ML-r²SCAN predicts that Nb8SnGe2MoN4 (I-4m2, tetragonal) has an rms Fermi velocity ⟨v_F²⟩^(1/2) of 3.84 ×10⁵ m/s.
ML-r²SCAN shifted to the HSE06 gap gives Ag2KF3 (Pmmn, orthorhombic) an estimated E_onset − Eg of 1.455 eV.